Properties predicted by machine learning for possibly hypothetical materials.

Calculations on crystalline Mg on amorphous Al2O3 with ML-r²SCAN (remark: a learned potential made the glass; this method failed a lab check) yield an EWF of 3.36 eV.
Calculations on paired W-on-Tl and Tl-on-W antisites in O5Tl4W in P4/n (charge: 0) with ML-r²SCAN yield an energy cost of swapping two nearby atoms of 4.85 eV.
Calculations on Ba9Sr3Y16S32 in P-3m1 with ML-r2SCAN+rVV10 yield a plasma energy of 2.39 eV.
With ML-r²SCAN, we obtain for amorphous Si44P40Na12Al4 oxide (remark: a learned potential made the glass) a low-frequency dielectric constant of 4.60.
Calculations on amorphous Si54S39Ge7 oxide with ML-r2SCAN+rVV10 (remark: a learned potential made the glass) yield a formation energy per atom (E_form) of -2.38 eV per atom.
Calculations on V12Mo3C14 in P63/mcm with ML-r²SCAN yield a bulk modulus B of 313 GPa.
With ML-r²SCAN, we obtain for La2ScTe4Y in P-62m a ΔHf of -1.60 eV per atom.
Calculations on Cd(SCN)2·4H2O in P2_1/c with ML-r2SCAN+rVV10 yield an effective mass of electrons of 0.91 m_e.